Neural-network predictions for real and hypothetical materials.

We ran ML-r²SCAN on amorphous Sb77Ta23 oxynitride with 5% N (remark: a learned potential made the glass) and found that its ΔE_form is -1.89 eV per atom.
When amorphous Ge0.52Al0.27Y0.21O1.76 is calculated with ML-r²SCAN (remark: a learned potential made the glass), the ΔE_form is -2.69 eV per atom.
We ran ML-r²SCAN on amorphous Sb oxynitride with 32% N (remark: a learned potential made the glass) and found that its ΔE_form is -1.17 eV per atom.
When amorphous Te0.21S0.79 is calculated with ML-r²SCAN+D3 (remark: a learned potential made the glass), the ΔE_form is 0.08 eV per atom.
When amorphous SiAlLaOxNy (Si:Al:La = 60:26:14, O:N = 73:27) is calculated with ML-r²SCAN (remark: a learned potential made the glass), the ΔE_form is -2.53 eV per atom.
When amorphous Ga29Sb11S60 is calculated with ML-r²SCAN+D3 (remark: a learned potential made the glass), the ΔE_form is -0.56 eV per atom.
We ran ML-r²SCAN on amorphous As40Al31La29 oxide (remark: a learned potential made the glass) and found that its ΔE_form is -2.85 eV per atom.
When amorphous Al0.37Sr0.25Si0.2Y0.18O1.475 is calculated with ML-r²SCAN (remark: a learned potential made the glass), the ΔE_form is -3.29 eV per atom.
We ran ML-r²SCAN+D3 on amorphous Ga42As13Te32Se13 (remark: a learned potential made the glass) and found that its ΔE_form is -0.34 eV per atom.
We ran ML-r²SCAN+D3 on amorphous Si0.09As0.29Te0.39Se0.23 (remark: a learned potential made the glass) and found that its ΔE_form is 0.00 eV per atom.
We ran ML-r²SCAN+D3 on amorphous As0.39Sb0.14Te0.09Se0.38 (remark: a learned potential made the glass) and found that its ΔE_form is -0.01 eV per atom.
When amorphous Sc0.44Si0.32Al0.13Y0.11O1.66 is calculated with ML-r²SCAN (remark: a learned potential made the glass), the ΔE_form is -3.37 eV per atom.
We ran ML-r²SCAN+D3 on amorphous Ge0.18Te0.7Se0.12 (remark: a learned potential made the glass) and found that its ΔE_form is 0.05 eV per atom.
We ran ML-r²SCAN+D3 on amorphous Al0.13Te0.15Se0.72 (remark: a learned potential made the glass) and found that its ΔE_form is -0.15 eV per atom.
We ran ML-r²SCAN+D3 on amorphous Ga0.31S0.69 (remark: a learned potential made the glass) and found that its ΔE_form is -0.47 eV per atom.
We ran ML-r²SCAN on amorphous SiYTaOxNy (Si:Y:Ta = 72:22:6, O:N = 79:21) (remark: a learned potential made the glass) and found that its ΔE_form is -2.65 eV per atom.
We ran ML-r²SCAN+D3 on amorphous Al0.11Ge0.45Se0.44 (remark: a learned potential made the glass) and found that its ΔE_form is -0.25 eV per atom.
We ran ML-r²SCAN on amorphous Ge0.64Al0.2Y0.16O1.82 (remark: a learned potential made the glass) and found that its ΔE_form is -2.53 eV per atom.
When amorphous Ga0.16Ge0.37Te0.06Se0.41 is calculated with ML-r²SCAN+D3 (remark: a learned potential made the glass), the ΔE_form is -0.21 eV per atom.
We ran ML-r²SCAN on amorphous Si74La13In13 oxide (remark: a learned potential made the glass) and found that its ΔE_form is -2.93 eV per atom.
We ran ML-r²SCAN on amorphous Sr0.8Y0.14Si0.06O1.13 (remark: a learned potential made the glass) and found that its ΔE_form is -2.93 eV per atom.
We ran ML-r²SCAN on amorphous Si0.67Mg0.24Al0.09O1.715 (remark: a learned potential made the glass) and found that its ΔE_form is -2.93 eV per atom.
When amorphous Si79Ta17Co4 oxynitride with 34% N is calculated with ML-r²SCAN (remark: a learned potential made the glass), the ΔE_form is -2.16 eV per atom.
When amorphous Si50Y40Ti10 oxide is calculated with ML-r²SCAN (remark: a learned potential made the glass), the ΔE_form is -3.30 eV per atom.